Formula, Functional, Remark, ΔVt [V]
amorphous SiO2/HfO2 gate stack with 75% Ta–25% Dy oxide dipole layer, ML-r2SCAN, a learned potential made the glass; this method failed a lab check; the HfO2 is largely crystalline, -0.148
amorphous SiO2/HfO2 gate stack with 75% Nd–25% Tc oxide dipole layer, ML-r2SCAN, a learned potential made the glass; this method failed a lab check; the HfO2 is largely crystalline, -0.467
amorphous SiO2/HfO2 gate stack with 75% Ac–25% Y oxide dipole layer, ML-r2SCAN, a learned potential made the glass; this method failed a lab check; the HfO2 is largely crystalline, -0.562
amorphous SiO2/HfO2 gate stack with 50% Ta–50% Sc oxide dipole layer, ML-r2SCAN, a learned potential made the glass; this method failed a lab check; the HfO2 is largely crystalline, -0.095
amorphous SiO2/HfO2 gate stack with 50% Ba–50% Pa oxide dipole layer, ML-r2SCAN, a learned potential made the glass; this method failed a lab check; the HfO2 is largely crystalline, -0.688
amorphous SiO2/HfO2 gate stack with 75% Dy–25% In oxide dipole layer, ML-r2SCAN, a learned potential made the glass; this method failed a lab check; the HfO2 is largely crystalline, -0.316
"amorphous SiO2/HfO2 with an oxide layer of Pa, at 3.6×10¹⁴ cations/cm²", ML-r2SCAN, a learned potential made the glass; this method failed a lab check; the HfO2 is largely crystalline, -0.213
amorphous SiO2/HfO2 with an oxide layer of 75% Gd and 25% Sn, ML-r2SCAN, a learned potential made the glass; this method failed a lab check; the HfO2 is largely crystalline, -0.359
amorphous SiO2/HfO2 gate stack with 75% Ta–25% Ce oxide dipole layer, ML-r2SCAN, a learned potential made the glass; this method failed a lab check; the HfO2 is largely crystalline, -0.384
amorphous SiO2/HfO2 with an oxide layer of 50% Sc and 50% Tm, ML-r2SCAN, a learned potential made the glass; this method failed a lab check; the HfO2 is largely crystalline, -0.184
amorphous SiO2/HfO2 with an oxide layer of 75% Sn and 25% Ta, ML-r2SCAN, a learned potential made the glass; this method failed a lab check; the HfO2 is largely crystalline, -0.092
amorphous SiO2/HfO2 gate stack with 75% Ho–25% Li oxide dipole layer, ML-r2SCAN, a learned potential made the glass; this method failed a lab check; the HfO2 is largely crystalline, -0.540
amorphous SiO2/HfO2 gate stack with 50% Rb–50% Ta oxide dipole layer, ML-r2SCAN, a learned potential made the glass; this method failed a lab check; the HfO2 is largely crystalline, -1.183
amorphous SiO2/HfO2 gate stack with 50% Ga–50% V oxide dipole layer, ML-r2SCAN, a learned potential made the glass; this method failed a lab check; the HfO2 is largely crystalline, -0.018
amorphous SiO2/HfO2 with an oxide layer of 75% Zr and 25% Ta, ML-r2SCAN, a learned potential made the glass; this method failed a lab check; the HfO2 is largely crystalline, -0.100
amorphous SiO2/HfO2 gate stack with 75% Pm–25% Te oxide dipole layer, ML-r2SCAN, a learned potential made the glass; this method failed a lab check; the HfO2 is largely crystalline, -0.529
amorphous SiO2/HfO2 gate stack with 75% La–25% Ce oxide dipole layer, ML-r2SCAN, a learned potential made the glass; this method failed a lab check; the HfO2 is largely crystalline, -0.578
amorphous SiO2/HfO2 gate stack with 75% Cs–25% Zr oxide dipole layer, ML-r2SCAN, a learned potential made the glass; this method failed a lab check; the HfO2 is largely crystalline, -1.700
"amorphous SiO2/HfO2 with an oxide layer of Ta, at 3.6×10¹⁴ cations/cm²", ML-r2SCAN, a learned potential made the glass; this method failed a lab check; the HfO2 is largely crystalline, -0.220
amorphous SiO2/HfO2 gate stack with 50% Ga–50% Eu oxide dipole layer, ML-r2SCAN, a learned potential made the glass; this method failed a lab check; the HfO2 is largely crystalline, -0.210
amorphous SiO2/HfO2 gate stack with 50% La–50% Sc oxide dipole layer, ML-r2SCAN, a learned potential made the glass; this method failed a lab check; the HfO2 is largely crystalline, -0.418
"amorphous SiO2/HfO2 with a mixed-oxide dipole layer (50% Lu, 50% Zr, 10.9×10¹⁴ cations/cm²)", ML-r2SCAN, a learned potential made the glass; this method failed a lab check; the HfO2 is largely crystalline, -0.143
amorphous SiO2/HfO2 gate stack with 75% Ga–25% Ce oxide dipole layer, ML-r2SCAN, a learned potential made the glass; this method failed a lab check; the HfO2 is largely crystalline, -0.109
a-SiO2/thulium oxide/a-HfO2 heterostructure, ML-r2SCAN, a learned potential made the glass; this method failed a lab check; the HfO2 is largely crystalline, -0.244